Machine-learning estimates, not calculations

formula & space group & case & theory & result \\
\hline
α-Al2O3 & - & In on Al's site next to La on Al's site & ML-predicted HSE06 & binding energy with pair and constituents neutral 0.12 eV \\
monoclinic HfO2 & - & first-neighbour pair formed by substitutional Zr on the Hf site and one Nb atom in place of a host Hf atom & surrogate HSE06 & binding energy of the neutral pair 0 eV \\
C-type Y2O3 & - & one Y atom in place of a host O atom immediately neighbouring Ag substituting for Y & ML-estimated HSE06 & binding energy (positive if they attract) (Ag_Y(-2) + Y_O(+5) → Ag_Y–Y_O(+3)) 4.2 eV \\
beta-Ga2O3 & C2/m & substitutional Cd on the Ga sublattice next to a H_i interstitial & ML-estimated HSE06 & binding energy (positive if they attract) (between neutral defects) 3.96 eV \\
monoclinic ZrO2 & - & 1NN complex of Mg occupying one Zr site with Ni occupying one Zr site & estimated HSE06 & binding energy (positive if they attract) (Fermi level at the conduction band's bottom) -0.64 eV \\
c-Si & - & Ga-on-Si substitution directly beside the W_Si substitutional defect & surrogate HSE06 & fixed-charge binding energy for Ga_Si(-1) + W_Si(+2) → Ga_Si–W_Si(+1) 1.33 eV \\
hexagonal La2O3 & - & Sc on La's site next to interstitial C & surrogate HSE06 & binding energy (Fermi level at mid-gap) 1.1 eV \\
rock-salt MgO & - & As on O's site next to Cl on O's site & ML-estimated HSE06 & defect-pair binding energy for As_O(+1) + Cl_O(+1) → As_O–Cl_O(+2) 0.06 eV \\
zincite (ZnO) & - & substitutional Hf on the Zn site adjacent to a single Cl atom replacing O & ML-predicted HSE06 & energy gain upon Cl_O(+1) + Hf_Zn(+2) → Cl_O–Hf_Zn(+3) -1.31 eV \\
tetragonal SnO & - & I on O's site next to N on O's site & ML-estimated HSE06 & defect-pair binding energy for I_O(+1) + N_O(-1) + h⁺ → I_O–N_O(+1) 0.49 eV \\
anatase TiO2 & - & complex of a B_Ti substitution and carbon in place of one oxygen atom & surrogate HSE06 & association energy for B_Ti(-1) + C_O(+6) → B_Ti–C_O(+5) 2.65 eV \\
diamond-cubic Ge & Fd-3m & B on Ge's site next to interstitial vanadium (V, which isn't a vacancy) & ML-estimated hybrid DFT (HSE06) & pairing energy (positive means attraction) for neutral defects 1.11 eV \\